Machine-learning estimates, not calculations

hexagonal CdS (0001)A on a cubic AlAs (111)B substrate by ML-predicted r²SCAN+rVV10 -> work of interfacial separation 1.94 J m⁻²
TaN (10-10) (P-6m2) on a cubic NdSe (100) substrate by ML-predicted r²SCAN+rVV10 -> work of interfacial separation 2.03 J m⁻²
orthorhombic SrSn (010) on a zircon-type ZrSiO4 (110) substrate by ML-predicted r²SCAN+rVV10 (remark: this method failed a lab check: work of separation) -> work of interfacial separation 0.91 J m⁻²
Pm-3m Pd3Sn(100) on P63/mmc NiSb(0001) by ML-predicted r²SCAN+rVV10 -> work of interfacial separation 3.39 J m⁻²
I41/amd ThSiO4(110) on C2/m Zn2V2O7(111) by ML-predicted r²SCAN+rVV10 -> work of interfacial separation 1.09 J m⁻²
hexagonal La (0001) on a cubic ZnS (111)A substrate by ML-predicted r²SCAN+rVV10 (remark: this method failed a lab check: work of separation) -> work of interfacial separation 1.67 J m⁻²
fcc Al (111) on a monoclinic HfSe3 (001) substrate by ML-predicted r²SCAN+rVV10 (remark: this method failed a lab check: work of separation) -> work of interfacial separation 0.73 J m⁻²
TaN (10-10) (P-6m2) on a tetragonal CoSn2 (110) substrate by ML-predicted r²SCAN+rVV10 -> work of interfacial separation 0.79 J m⁻²